Machine-learning estimates for possibly hypothetical materials (not calculations).

Compound; Space group; Case; Theory; Result
RuIr2TcCo4; Cmmm; -; ML-DFT-r2SCAN; permittivity at 633 nm (ε1) -16.8
BaPbTi2O6; R3m; neutral Ba vacancy, Ba-rich; ML-DFT-r2SCAN; unrelaxed formation energy 10.0 eV
VS4Cl; P-1; -; ML-r2SCAN+rVV10; estimated band gap with spin-orbit coupling 0.87 eV
Sc3MnAl3Ge2; P-62m; -; ML-DFT-r2SCAN; isochoric specific heat at 298 K 0.493 J/(g K)
Ga3RbFr2F12; R-3m; -; ML-r2SCAN shifted to the HSE06 gap; refractive index at 589 nm 1.48
Fe5SiAs6O24; R3; -; ML-r2SCAN+U; hole density of states mass 16.6 m_e
Gd3ONSe2; C2/m; -; ML-r2SCAN shifted to the HSE06 gap; birefringence at long wavelengths 0.066
Sr2CuO2F2; I4/mmm; -; ML-r2SCAN and HSE06; highest polar longitudinal frequency 601 cm-1